Machine-learning estimates, not calculations

SiC, La_Si bound to a nearest-neighbour Si vacancy in charge state -1, 3C by estimated r2SCAN -> energy barrier for diffusion (excluding formation) 4.73 eV
β-Ga2O3, Zn on Ga's site next to interstitial Cu by ML-estimated HSE06 (remark: shallow levels aren't counted) -> +1/0 transition level relative to the CBM (downward) 1.78 eV
cubic GaAs, O on As's site next to W on Ga's site by ML-predicted HSE06 (remark: shallow levels aren't counted) -> position of the +2/+1 level above the VBM 0.69 eV
m-ZrO2, complex of a C atom occupying a Zr site and interstitial Li by ML-HSE06 -> Fermi-level-dependent binding energy at mid-gap 1.19 eV
ZrSiO4 (space group I41/amd), one Ba atom in place of a host Zr atom in the first coordination shell of one Ta atom in place of a host Si atom by surrogate HSE06 (remark: shallow levels aren't counted) -> location of ε(+1/-1) above the valence band edge 1.26 eV
SiGe, ordered as zinc blende (the real alloy is random), Zn in place of one Ge atom next to substitutional Zn on the Si sublattice by surrogate HSE06 -> binding energy (positive if they attract) (Zn_Ge(-2) + Zn_Si(0) → Zn_Ge–Zn_Si(-2)) 0.46 eV
zinc-blende InP (space group F-43m), Na at a site normally held by In as a nearest neighbour of the Si_In substitutional defect by ML-estimated HSE06 -> binding energy for Na_In(-2) + Si_In(+1) → Na_In–Si_In(-1) 0.72 eV
α-quartz SiO2, Cd_Si-C_i complex by surrogate HSE06 -> fixed-charge binding energy (q = -2) 0.67 eV
crystalline InGaZnO4, with Ga and Zn ordered in rows, one Hf atom in place of a host Ga atom paired with substitutional Ba on the In site at nearest-neighbour distance by ML-predicted HSE06 -> fixed-charge binding energy (q = +2) -0.05 eV
β-Si3N4, interstitially diffusing P [+3] by surrogate r2SCAN -> rate-limiting migration barrier 0.6 eV
c-Si, complex of substitutional Zr on the Si site and the Au_Si substitutional defect at nearest-neighbour separation by ML-HSE06 (remark: shallow levels aren't counted) -> +1/0 level, VBM-referenced 0.23 eV
ferroelectric orthorhombic HfO2, cadmium in place of one hafnium atom next to silicon replacing an oxygen atom by ML-predicted HSE06 -> E_B (neutral) 5.65 eV
zinc-blende GaSb, nearest-neighbor pair of an extra, interstitial K atom and the Sb vacancy by ML-HSE06 -> binding energy (positive if they attract) (v_Sb(-1) + K_i(+1) + e⁻ → v_Sb–K_i(-1)) 0.95 eV
HfZrO4 (space group Pc), interstitial As atoms in the +1 charge state, ordered ferroelectric by ML-r2SCAN -> migration barrier 1.27 eV
BN (space group F-43m), Hf at a site normally held by B and the Y_B substitutional defect on neighbouring sites by ML-HSE06 -> complex binding energy with E_F at mid-gap 0.37 eV
θ-Al2O3, Ta on Al's site next to W on Al's site by estimated HSE06 -> binding energy for all-neutral constituents 0.95 eV
fluorite CeO2, Li in place of one Ce atom beside Al at a Ce site by surrogate HSE06 (remark: shallow levels aren't counted) -> 0/-1 thermodynamic level (from VBM) 1.18 eV
zinc-blende ZnSe, substitutional Ga on the Zn sublattice next to a Mn atom at an interstitial site by ML-predicted HSE06 (remark: shallow levels aren't counted) -> +1/0 thermodynamic level below the CBM 0.53 eV
zinc-blende AlAs (space group F-43m), nearest-neighbour configuration of the Ca_Al substitutional defect and Ca occupying one Al site by ML-predicted HSE06 -> binding energy of the -2 complex -0.4 eV
sinoite (Si2N2O), nearest-neighbor pair of a vacant oxygen site and a potassium atom occupying a silicon site by surrogate HSE06 (remark: shallow levels aren't counted) -> E_C − ε(+2/+1) 6.44 eV
tetragonal SrTiO3 (space group I4/mcm), Hf at a Ti site paired with a Be_i interstitial by ML-estimated HSE06 -> complex binding energy for total charge +2 -0.14 eV
rutile SnO2, S at a site normally held by O next to an extra C atom between lattice sites by ML-estimated HSE06 -> defect-pair binding energy for S_O(0) + C_i(+4) → S_O–C_i(+4) 0.49 eV
A-La2O3, Na interstitial beside Ge substituting for La by ML-estimated HSE06 -> binding energy (positive if they attract) (Ge_La(-3) + Na_i(+1) → Ge_La–Na_i(-2)) 1 eV
diamond-cubic Ge, Zn occupying one Ge site adjacent to the Mg_Ge substitutional defect by surrogate HSE06 -> binding energy evaluated at the conduction band's bottom -1.5 eV
rhombohedral LaAlO3, Zn_Al-H_i complex by estimated HSE06 (remark: shallow levels aren't counted) -> energy of the +2/+1 transition above the valence band top 0.21 eV
wurtzite ZnO, N_i defect immediately neighbouring As on the O sublattice by surrogate HSE06 -> binding energy (positive if they attract) (As_O(0) + N_i(+1) → As_O–N_i(+1)) 1.27 eV
bulk 2H-WSe2, complex of the Hf_W substitutional defect and Nb substituting for W at nearest-neighbour separation by surrogate HSE06 -> pair binding energy (Hf_W(-2) + Nb_W(-1) → Hf_W–Nb_W(-3)) -0.99 eV
fluorite CaF2, Cr at an interstitial site adjacent to Be occupying one Ca site by ML-HSE06 -> binding energy (positive if they attract) (Be_Ca(0) + Cr_i(+1) → Be_Ca–Cr_i(+1)) 1.01 eV
litharge-type SnO, H in interstitial configuration [-1] by ML-predicted HSE06 -> diffusion barrier 0.5 eV
GaP, Hf(i)^+4, zinc-blende by estimated HSE06 -> long-range migration barrier 2.05 eV
wurtzite AlN, beryllium at an aluminum site next to chlorine on the nitrogen site by estimated HSE06 (remark: shallow levels aren't counted) -> +1/-1 charge-state transition energy above the VBM 5.32 eV
ZrN, vacancy-mediated Pd_Zr (V_Zr partner), rock-salt by surrogate r2SCAN -> migration energy 3.02 eV